Values estimated by a neural network for real and hypothetical materials:

## SrTiOF₄ (Pbcm)
ML-HSE results
static dielectric constant: 14.9

## BeB2O4 (Pc)
ML-HSE results
static dielectric constant: 6.50

## Ba₄MgO₅ (P2₁/m)
ML-r2SCAN, with HSE06's ε∞ results
static dielectric constant: 28.5

## ordered ZnI₀.₅Cl₂.₅ (C2)
ML-r2SCANh results
static dielectric constant: 5.51

## Tl3AsO4 (P63)
ML-r²SCAN results
static dielectric constant: 12.3

## Zn₆Te₂SeO₃ (P-1)
ML-r2SCAN and r2SCAN+rVV10 results
static dielectric constant: 12.2

## Sc₂Ti₃Co₃O₁₂ (Cmmm)
ML-r2SCAN+U and HSE06 results
static dielectric constant: 32.6

## LuGaO₃ (P6₃cm)
ML-HSE results
static dielectric constant: 12.2

## AgPdAlF₆ (P-31c)
ML-r2SCAN and HSE06 results
static dielectric constant: 5.69

## RbLi₂Ga₂(BO₃)₃ (P2/c)
ML-r²SCAN results
static dielectric constant: 6.36

## Ca₂Mg₂ZnPt₄O₉ (Immm)
ML-PBEsol+U results
static dielectric constant: 16.4

## In₄Ge₄AsP₃O₂₄ (P-1)
ML-r2SCAN and r2SCAN+rVV10 results
static dielectric constant: 10.3